Predictions of a model fitted to DFT for known or invented materials (not simulated directly):

crystal  functional  ρ [g/cm3]
amorphous Si45Ta43Sr12 oxide  an ML model of a learned potential  4.7
amorphous Si12Ga8As68Se12  an ML model of a learned potential  4.3
amorphous Sr52As36Al12 oxynitride with 36% N  an ML model of a learned potential  4.2
amorphous Se23S77  an ML model of a learned potential  2.5